Estimated by a model fitted to DFT

When a carbon–iron defect pair (C$_\text{Zr}$–Fe$_\text{i}$) in hafnium zirconate (Pc) (chemically ordered alloy) is calculated with surrogate DFT-HSE06, the binding energy (positive if they attract) (C_Zr(0) + Fe_i(+2) → C_Zr–Fe_i(+2)) is 1.89 eV.
When a tantalum–chromium defect pair (Ta$_\text{Hf}$–Cr$_\text{i}$) in monoclinic hafnium(IV) oxide (P2$_{1}$/c) is calculated with ML-estimated DFT-HSE06, the binding energy (positive if they attract) (Fermi level at the host's own trapped hole's level) is -0.69 eV.
We ran ML-estimated DFT-HSE06 on Na on Ga's site next to Zn on Ga's site in wurtzite GaN (P63mc) and found that its binding energy (positive if they attract) (between neutral defects) is 0.85 eV.
When a barium–phosphorus defect pair (BaSi–PSi) in sinoite (disilicon dinitride oxide) is calculated with ML-estimated DFT-HSE06, the binding energy (positive if they attract) (Ba_Si(0) + P_Si(+1) → Ba_Si–P_Si(+1)) is 0.95 eV.
When a chromium–fluorine defect pair (Cr$_\text{i}$–F$_\text{i}$) in zinc-blende indium monophosphide (F$\bar{4}$3m) is calculated with ML-DFT-HSE06, the binding energy (positive if they attract) (Cr_i(+1) + F_i(-1) → Cr_i–F_i(0)) is 0.66 eV.
When a vacancy of As next to interstitial Fe in CuAu-I ordered InGaAs2 (P-4m2) (an ordered alloy) is calculated with estimated DFT-HSE06, the binding energy (positive if they attract) (v_As(+1) + Fe_i(+1) → v_As–Fe_i(+2)) is 0.31 eV.
We ran surrogate DFT-HSE06 on a silver–nitrogen defect pair (Ag$_\text{Si}$–N$_\text{i}$) in elemental silicon-I and found that its binding energy (positive if they attract) (Ag_Si(0) + N_i(+1) → Ag_Si–N_i(+1)) is 1.16 eV.
When a tungsten–zirconium defect pair (WSi–ZrSi) in hafnon (hafnium(IV) silicate) is calculated with ML-DFT-HSE06, the binding energy (positive if they attract) (W_Si(-2) + Zr_Si(-1) → W_Si–Zr_Si(-3)) is 0.4 eV.
We ran estimated DFT-HSE06 on a chlorine–magnesium defect pair (ClTe–MgZn) in cubic zinc telluride and found that its binding energy (positive if they attract) (between neutral defects) is 0.41 eV.
When Li on Ti's site next to interstitial Ti in anatase TiO2 (I41/amd) is calculated with ML-estimated DFT-HSE06, the binding energy (positive if they attract) (between neutral defects) is 8.16 eV.
When a magnesium–antimony defect pair (MgSc–SbSc) in cubic scandium sesquioxide is calculated with ML-predicted DFT-HSE06, the binding energy (positive if they attract) (between neutral defects) is 2.58 eV.
We ran ML-predicted DFT-HSE06 on Ca on Al's site next to a vacancy of O in θ-Al2O3 (C2/m) and found that its binding energy (positive if they attract) (between neutral defects) is 3.7 eV.
We ran ML-predicted DFT-HSE06 on a lutetium–lutetium defect pair (LuSi–LuSi) in β-trisilicon tetranitride (P6$_{3}$/m) and found that its binding energy (positive if they attract) (Lu_Si(0) + Lu_Si(0) → Lu_Si–Lu_Si(0)) is 0.45 eV.
When a boron–beryllium defect pair (BC–BeSi) in 3C-carborundum (F$\bar{4}$3m) is calculated with ML-estimated DFT-HSE06, the binding energy (positive if they attract) (B_C(-1) + Be_Si(-1) → B_C–Be_Si(-2)) is 0.21 eV.
We ran ML-estimated DFT-HSE06 on a tungsten–carbon defect pair (W$_\text{Ga}$–C$_\text{i}$) in β-gallium sesquioxide and found that its binding energy (positive if they attract) (W_Ga(+2) + C_i(+1) → W_Ga–C_i(+3)) is -0.56 eV.
We ran estimated DFT-HSE06 on an indium–hydrogen defect pair (In$_\text{Zr}$–H$_\text{i}$) in monoclinic zirconium(IV) oxide and found that its binding energy (positive if they attract) (Fermi level at the conduction band's bottom) is -0.08 eV.